Estimates from a network trained on simulations for known or invented materials

Q: What does ML-r2SCAN meta-GGA give for Li$_{3}$NiGa (R3m)?
A: The unscreened plasma frequency is 6.22 eV.

Task: estimate the ML-r2SCAN meta-GGA result for CaLa$_{4}$Sn$_{15}$ (P4/mmm).
Answer: unscreened plasma frequency 5.97 eV

Task: estimate the ML-r2SCAN meta-GGA result for Ba$_{4}$In$_{2}$Ag (Cm).
Answer: unscreened plasma frequency 1.48 eV

Task: estimate the ML-r2SCAN meta-GGA result for BaYAu$_{2}$ (P4/mmm).
Answer: unscreened plasma frequency 4.73 eV

Task: estimate the ML-r2SCAN meta-GGA result for Mg$_{2}$Si$_{5}$B (I4mm).
Answer: unscreened plasma frequency 5.09 eV

Task: estimate the ML-r2SCAN, from the Fermi surface result for Y$_{2}$HfN$_{3}$ (P6$_{3}$/mmc).
Answer: direction-averaged plasma frequency 3.62 eV

Q: What does ML-r2SCAN meta-GGA give for Ti$_{6}$Mn$_{9}$Fe$_{2}$Mo$_{3}$ (I4/m)?
A: The unscreened plasma frequency is 2.43 eV.

Q: What does ML-r2SCAN meta-GGA give for Hf$_{5}$InNi$_{5}$Au$_{6}$ (C2/m)?
A: The unscreened plasma frequency is 3.10 eV.

Task: estimate the ML-r2SCAN meta-GGA result for ZrW$_{2}$Al$_{8}$ (C2/m).
Answer: unscreened plasma frequency 2.32 eV

Task: estimate the ML-r2SCAN meta-GGA result for CrRu5Mg4 (P4/mmm).
Answer: unscreened plasma frequency 5.32 eV

Task: estimate the ML-r2SCAN meta-GGA result for Sc2V3Al2 (C2/m).
Answer: unscreened plasma frequency 1.78 eV

Q: What does ML-r2SCAN meta-GGA give for Rh$_{2}$ZrSi (Pmmn)?
A: The unscreened plasma frequency is 3.72 eV.

Q: What does ML-r2SCAN meta-GGA give for NbZn$_{7}$Ni$_{12}$Ir$_{2}$Rh$_{6}$ (P4mm)?
A: The unscreened plasma frequency is 3.23 eV.

Task: estimate the ML-r2SCAN meta-GGA result for BaRhZn$_{2}$Ga (P4/mmm).
Answer: unscreened plasma frequency 3.01 eV

Q: What does ML-r2SCAN+rVV10 give for Dy$_{2}$SnS (I4$_{1}$/amd)?
A: The unscreened plasma frequency is 2.37 eV.

Task: estimate the ML-r2SCAN meta-GGA result for YNi$_{2}$B$_{2}$C (Pnma).
Answer: unscreened plasma frequency 4.05 eV

Task: estimate the ML-r2SCAN meta-GGA result for YAg$_{4}$Os (Cmmm).
Answer: unscreened plasma frequency 4.44 eV

Task: estimate the ML-r2SCAN+rVV10, from the Fermi surface result for SbAlSe$_{2}$ (P4/mmm).
Answer: direction-averaged plasma frequency 5.52 eV

Q: What does ML-r2SCAN meta-GGA give for Ta5Al5Fe5Ni3Pt2 (I-4m2)?
A: The unscreened plasma frequency is 2.09 eV.

Q: What does ML-r2SCAN meta-GGA give for AlNb$_{3}$W$_{4}$ (Pmmm)?
A: The unscreened plasma frequency is 4.57 eV.

Q: What does ML-r2SCAN meta-GGA give for Nb$_{2}$V$_{2}$N$_{5}$ (I4$_{1}$/a)?
A: The unscreened plasma frequency is 2.56 eV.

Q: What does ML-r2SCAN meta-GGA give for CaCu$_{9}$Ga$_{4}$ (Cmmm)?
A: The unscreened plasma frequency is 5.47 eV.

Q: What does ML-r2SCAN meta-GGA give for Al$_{6}$Sn$_{2}$CN (P4/mmm)?
A: The unscreened plasma frequency is 5.02 eV.

Q: What does ML-r2SCAN meta-GGA give for Mg7PdGa2 (C2/c)?
A: The unscreened plasma frequency is 4.49 eV.

Q: What does ML-r2SCAN meta-GGA give for V$_{5}$MnFe$_{6}$ (Cmmm)?
A: The unscreened plasma frequency is 4.06 eV.

Q: What does ML-r2SCAN meta-GGA give for CaZnCu$_{4}$Ni$_{4}$N$_{3}$ (Cmmm)?
A: The unscreened plasma frequency is 3.00 eV.

Q: What does ML-r2SCAN meta-GGA give for CaNi6As3P (P-6m2)?
A: The unscreened plasma frequency is 3.53 eV.

Task: estimate the ML-r2SCAN meta-GGA result for MgLa$_{2}$Mn$_{2}$ (Immm).
Answer: unscreened plasma frequency 2.19 eV

Q: What does ML-r2SCAN meta-GGA give for Y$_{2}$Pd$_{5}$In (I4mm)?
A: The unscreened plasma frequency is 3.48 eV.

Task: estimate the ML-r2SCAN+rVV10 result for InVTe$_{2}$ (R3m).
Answer: unscreened plasma frequency 2.02 eV

Task: estimate the ML-r2SCAN meta-GGA result for Zr$_{3}$RhPt$_{2}$ (Immm).
Answer: unscreened plasma frequency 4.22 eV

Task: estimate the ML-r2SCAN, from the Fermi surface result for Zr$_{2}$Ir$_{2}$Sc (P4/mbm).
Answer: direction-averaged plasma frequency 3.28 eV